- RaBiFeTiO6 (Pc), (010) surface: ML-DFT (r2SCAN) E_surf 0.85 J m-2